C in No. 166, isolated Nb impurity
functional: ML-r2SCAN+rVV10
E_sol relative to the pure solute element: 4.54 eV

Hf2Pd contact on Ga2AsSb(001)
functional: ML-r2SCAN with HSE06 band edges
remark: this method failed a lab check
n-SBH: 0.02 eV

Fe7Mo3O18 in P42/mcm
functional: ML-r2SCAN+U
effective mass of holes: 8.6 m_0

Y2Sc15GaBi3Pt3 in No. 194
functional: ML-DFT-r2SCAN
formation energy from the elements: -0.70 eV per atom

TlYS2 in No. 166, Tl-on-Y antisite defect (Tl(Y)), in the growth that favours it most
functional: ML-r2SCAN with HSE06 band edges
remark: further charges may be stable
defect formation energy E^f for a mid-gap Fermi level: -0.13 eV

a-Se0.63Ga0.3Ti0.07
functional: ML-r2SCAN with HSE06's shift
remark: a learned potential made the glass; this method failed a lab check
estimated band gap energy by the Tauc method: 1.57 eV

IrTe2 contact to ML ZrS3
functional: ML-r2SCAN+rVV10 with HSE06 band edges
remark: this method failed a lab check
n-SBH: 0.43 eV

P-3m1 SrZn2P2(0001) on Fm-3m CaS(100)
functional: ML-r2SCAN+rVV10
remark: this method failed a lab check
separation work: 0.70 J m⁻²

CaHfO3 in No. 62, migration of the Ca vacancy, ion charge: 2, path: the easiest
functional: ML-r2SCAN on a learned potential's paths
diffusion energy barrier: 3.08 eV

Gd2O2S in No. 164, at 300 K
functional: ML-DFT-r2SCAN
lattice thermal conductivity κl in the absence of isotopic disorder: 14.8 W/(m K)

monolayer PtTe2 on HfN(100)
functional: ML-r2SCAN+rVV10
unrelaxed separation energy per unit area: 1.59 J m⁻²

Y2O2(TiN2) in No. 164
functional: ML-DFT-HSE06
estimated bandgap: 2.15 eV

TlLaSe2 in R-3m
functional: ML-r2SCAN+rVV10
effective mass of holes: 0.35 m_0

Sc4GeCAs in I4mm, (100) surface
functional: ML-DFT-r2SCAN
surface energy σ: 1.16 J m⁻²

tetragonal PbClF(001)/cubic GaAs(110) heterostructure, lattice match 3
functional: ML-r2SCAN+rVV10 with HSE06 band edges
valence band offset (PbClF relative to GaAs): -3.02 eV

Ba2GdTaO6 in No. 225
functional: ML-DFT-r2SCAN
remark: without LO-TO splitting
highest phonon wavenumber at q = 0 (without LO–TO splitting): 822 cm⁻¹

BaSr2Nd6O12 in No. 82
functional: ML-DFT-r2SCAN
average electron effective mass: 0.92 m_0

BaCa3Bi4Au4 in No. 109
functional: ML-DFT-HSE06
estimated bandgap: 0.00 eV

BL Zr2PTe2
functional: ML-r2SCAN+rVV10
remark: this method failed a lab check
interfacial work of separation: 0.361 J m⁻²

Sc2Sn2O5 in No. 15, (130) face, from the bulk band edges
functional: ML-DFT-r2SCAN
VBM depth below vacuum: 4.98 eV

RbY2AgSeCl6 in Fmm2
functional: ML-DFT-HSE06
estimated bandgap: 4.04 eV

Ca6Au2Si9 in No. 42, neutral vacant Ca site (Va(Ca)), Ca-rich
functional: ML-DFT-r2SCAN
defect formation energy: 3.25 eV

orthorhombic Ag3Sn(001)/monoclinic Ca3V2O8(100) Schottky contact, lattice match 2
functional: ML-r2SCAN+rVV10 with HSE06 band edges
remark: this method failed a lab check
n-SBH: 0.87 eV

ordered SrGe1.5Si0.5 in No. 69
functional: ML-DFT-r2SCAN
shear modulus of elasticity: 22.3 GPa

Hg0.5625Zn0.4375Te/CdSe, strained to InSb (110)
functional: ML-HSE06+SOC
remark: this method failed a lab check
conduction band offset (CdSe relative to Hg0.5625Zn0.4375Te): -0.22 eV

β-Al0.25In0.25Ga1.5O3/β-Al0.5In0.5GaO3, strained to β-Al0.25Ga1.75O3 (−201)
functional: an ML model of a dielectric-dependent hybrid+SOC
remark: this method failed a lab check
valence band offset (β-Al0.25In0.25Ga1.5O3 relative to β-Al0.5In0.5GaO3): -0.29 eV

rhombohedral YOF(0001)/tetragonal CuGaS2(110) heterostructure, lattice match 2
functional: ML-r2SCAN+rVV10 with HSE06 band edges
valence band offset (YOF relative to CuGaS2): -2.53 eV

NiMo2O7 in No. 36, Co incorporated on the Ni sublattice (Co(Ni))
functional: ML-DFT-HSE06
remark: further charges may be stable
ε(+/0) − Ev: 1.41 eV

CdS0.625Te0.375/ZnTe on InAs(110)
functional: ML-HSE06+SOC
remark: this method failed a lab check
conduction band offset (ZnTe relative to CdS0.625Te0.375): 1.21 eV

Ru2B3 contact on InAlP2(001)
functional: ML-r2SCAN with HSE06 band edges
remark: this method failed a lab check
n-SBH: 1.10 eV

Ca2BeP2 in No. 36
functional: ML-r2SCAN+rVV10
direction-averaged phonon thermal conductivity of the isotopically pure crystal at 300 K from the Boltzmann transport equation with r2SCAN: 5.5 W/(m K)

HfV6P4 in P-6m2
functional: ML-DFT-r2SCAN
K0: 186 GPa